crystal; symmetry; method; result
P42/mnm GeO2(100) on F-43m AlP(100); -; ML-r2SCAN+rVV10 with HSE06 band edges; valence offset (film less substrate) -2.73 eV
Mg2Ga2Sn(111) surface; #127; ML-DFT (LDA); work function 4.08 eV
RbEu3F10; P31m; ML-DFT-r2SCAN; shear modulus 37.3 GPa
Ba5Th5Sn6O2; #193; ML-DFT-r2SCAN; mean linear thermal expansion at 300 K 11.5 ppm/K